Estimates from a network trained on simulations (not first-principles results)

ML-r2SCAN with HSE06 band edges run on SnTa2O6 (space group C2/c), Cl on O's site (remark: further charges may be stable) finished: transition level above valence band (+1/0) = 2.55 eV
ML-r2SCAN with HSE06 band edges run on Zr6FeAl2 on Si(001) (remark: this method failed a lab check) finished: electron barrier = 0.25 eV
ML-r2SCAN+rVV10 run on AuPd4SbTe6 (space group P1) finished: plasma frequency = 3.12 eV
ML-DD-r2SCANH run on B2Mo3O16Pr2Sr (space group P21/c) (remark: 4f levels left out) finished: estimated band gap = 6.63 eV
ML-HSE06 hybrid DFT run on AsCa2MgO4 (space group C2/c) finished: estimated band gap = 0.15 eV
ML-HSE06 hybrid DFT run on CuO2SSiSr (space group Cmcm), (011) face, from the bulk band edges finished: ionization energy = 4.98 eV
ML-r2SCAN+rVV10 run on TiSi (001) deposited on Cu (110), coincidence cell 4 (remark: this method failed a lab check) finished: work of separation = 3.04 J/m²
ML-r2SCAN+rVV10 run on AgIn3P2Te2 (space group P-4m2), (001) face, from the bulk band edges finished: ionization energy = 4.83 eV
ML-r2SCAN+rVV10 run on amorphous In94Sn4Ag2 oxide (remark: a learned potential made the glass) finished: Young's modulus = 109 GPa
ML-r2SCAN with HSE06 band edges run on As3GaIn2Mg3Se3 (space group Pm), hydrogen at an interstitial site, under the most favorable growth conditions for the defect (remark: further charges may be stable) finished: formation energy with Fermi level in mid gap = 1.40 eV
ML-r2SCAN, quasi-harmonic to first order run on La3Pt3Ru3SiZn (space group P4mm) finished: mean linear thermal expansion at 300 K by r2SCAN = 8.9 10⁻⁶/K
ML-r2SCAN+rVV10 on a learned potential's paths run on ZnIn2O4 (zinc indate) (space group I-4), O_i migration, path: the easiest finished: migration barrier = 1.21 eV